A machine-learned model estimated all of the following values to approximate the stated functional; they are not calculations or measurements. Some random noise has been added.

The binding energy of the complex (neutral defects, positive if bound) that estimated DFT-HSE06 assigns to Se_{O}–Nbᵢ in ceria (CeO₂) is about 0.1 eV.
With the estimated DFT-HSE06 functional, the pairing energy (positive if bound) for neutral pair from neutral constituents for Al on Zn's site next to interstitial N in zinc-blende ZnS (F-43m) works out to 3.10 eV.
The binding energy (drop in energy from two distant neutral defects to one neutral pair) that estimated DFT-HSE06 assigns to a single niobium atom replacing Mo in the first coordination shell of the Sb_Se substitutional defect in ML molybdenum diselenide is 0.9 eV.
For a nearest-neighbor Bi_C–Cu_Si pair in 3C-CSi (F-43m, #216), the E_bind (> 0 is attractive) for neutral defects expected from estimated DFT-HSE06 is about 4.1 eV.
We report the estimated DFT-HSE06 E_bind (neutral defects, positive means attraction) for interstitial Na next to interstitial vanadium in alpha-quartz GeO2 (P3121) as about 0.5 eV.
Density functional theory with estimated DFT-HSE06 puts the defect-pair binding energy for a single phosphorus atom replacing Se directly beside an adsorbed iron atom in ML molybdenum diselenide (remark: all defects neutral) at 1.2 eV.
With the estimated DFT-HSE06 functional, the binding energy (positive if they attract) (between neutral defects) for Bi on O's site next to interstitial Ti in ceria (CeO2) (Fm-3m) works out to about 2.20 eV.
Estimated DFT-HSE06 | substitutional manganese on the gallium site adjacent to substitutional strontium on the gallium site in cubic gallium monoarsenide | E_b (neutral defects, positive if bound) | 0.98 eV
The estimated DFT-HSE06 value of the binding energy (positive if they attract) (between neutral defects) for a pair made of substitutional As on the N site and substitutional S on the N site in h-boron nitride (P6_3/mmc) is about 1.0 eV.
Result for a complex of a Pt interstitial defect and P at the Te position in ZnTe, estimated DFT-HSE06 level, pairing energy (positive if bound) for neutral pair from neutral constituents: 1.9 eV.
Turning to B on Si's site next to interstitial Ag in 4H-SiC (P63mc), the estimated DFT-HSE06 complex binding energy (neutral defects, > 0 is attractive) amounts to 4.6 eV.
